ML-r2SCAN+rVV10 with HSE06 band edges predicts that the F-43m BeTe (110)/R-3m Sr2NBr (10-14) heterojunction has a valence offset (film less substrate) of -0.38 eV.

ML-r2SCAN+rVV10 with HSE06 band edges gives F-43m ZnTe(111)B on F-43m GaAs(100) a valence offset (film less substrate) of -0.26 eV.

ML-r2SCAN+rVV10 with HSE06 band edges predicts that the Pn-3m SiC2N4 (100)/P-4m2 AlGaAs2 (100) [zincblende (110)] heterojunction has a valence offset (film less substrate) of -1.94 eV.

ML-r2SCAN+rVV10 with HSE06 band edges gives the I4/mmm Ba3In2O6 (001)/I-42d CuInS2 (101) heterojunction a valence offset (film less substrate) of -0.98 eV.

ML-r2SCAN+rVV10 with HSE06 band edges predicts that the Fm-3m PbSe (110)/P-3m1 MgAl2C2 (10-11) heterojunction, coincidence cell 3 has a valence offset (film less substrate) of -0.24 eV.

ML-r2SCAN+rVV10 with HSE06 band edges gives the I-42m Ag2ZnSnS4 (103)/Pa-3 MgSe2 (110) heterojunction a valence offset (film less substrate) of 0.27 eV.

ML-r2SCAN+rVV10 with HSE06 band edges gives P4/nmm AcOBr(001) on R3m MoS2(0001) a valence offset (film less substrate) of -1.82 eV.

ML-r2SCAN+rVV10 with HSE06 band edges predicts that the F-43m ScPtSb (100)/F-43m ZnS (110) heterojunction has a valence offset (film less substrate) of 2.34 eV.

ML-r2SCAN+rVV10 with HSE06 band edges gives the Pnma GeS (100)/Pnnm InS (010) heterojunction a valence offset (film less substrate) of 1.13 eV.

ML-r2SCAN+rVV10 with HSE06 band edges predicts that the I4/mmm Bi2O2Se (103)/P6_3/mmc InSe (0001) heterojunction has a valence offset (film less substrate) of 0.29 eV.

ML-r2SCAN+rVV10 with HSE06 band edges predicts that the Fd-3m Ge (111)/Fd-3m Ge (100) heterojunction has a valence offset (film less substrate) of -0.05 eV.

ML-r2SCAN+rVV10 with HSE06 band edges gives the Fd-3m Gd2Ti2O7 (110)/Ia-3 Gd2O3 (110) heterojunction (remark: 4f levels left out) a valence offset (film less substrate) of -0.34 eV.

ML-r2SCAN+rVV10 with HSE06 band edges gives the Pnma SrSnO3 (010)/Pnma BaCu2Se2 (100) heterojunction a valence offset (film less substrate) of -2.76 eV.

ML-r2SCAN+rVV10 with HSE06 band edges predicts that the R-3c Al2O3 (0001)/Pmn2_1 Ag3PSe4 (010) heterojunction has a valence offset (film less substrate) of -1.68 eV.

ML-r2SCAN+rVV10 with HSE06 band edges predicts that the Cmc2_1 Si2N2O (110)/Pnma GeS (100) heterojunction has a valence offset (film less substrate) of -1.87 eV.

ML-r2SCAN+rVV10 with HSE06 band edges gives P41212 TeO2(110) on Pm-3m BaSnO3(100), fit 2 a valence offset (film less substrate) of 0.48 eV.

ML-r2SCAN+rVV10 with HSE06 band edges predicts that I4/mmm Bi2O2Se(112) on Cmcm AgCuS(110), fit 2 has a valence offset (film less substrate) of -1.06 eV.

ML-r2SCAN+rVV10 with HSE06 band edges predicts that the Pn-3m Cu2O (110)/P4mm BaTiO3 (110) heterojunction has a valence offset (film less substrate) of 2.31 eV.

ML-r2SCAN+rVV10 with HSE06 band edges gives P4/nmm BiOF(001) on F-43m AlP(110) a valence offset (film less substrate) of -3.02 eV.

ML-r2SCAN+rVV10 with HSE06 band edges gives the Pbcn AlTaO4 (001)/Fd-3m Ge (100) heterojunction a valence offset (film less substrate) of -4.58 eV.

ML-r2SCAN+rVV10 with HSE06 band edges predicts that the R-3 ZnSnF6 (01-12)/P-3m1 TiS2 (0001) heterojunction has a valence offset (film less substrate) of -5.52 eV.

ML-r2SCAN+rVV10 with HSE06 band edges gives Fm-3m SrSe(100) on R-3m TlSbTe2(10-11) a valence offset (film less substrate) of -1.06 eV.

ML-r2SCAN+rVV10 with HSE06 band edges gives the P6_3/mmc LiO (11-20)/R3m ZrCl2 (0001) heterojunction, coincidence cell 2 a valence offset (film less substrate) of -1.65 eV.

ML-r2SCAN+rVV10 with HSE06 band edges gives P-3m1 HfS2(0001) on C2/c LiTa3O8(010) a valence offset (film less substrate) of 1.86 eV.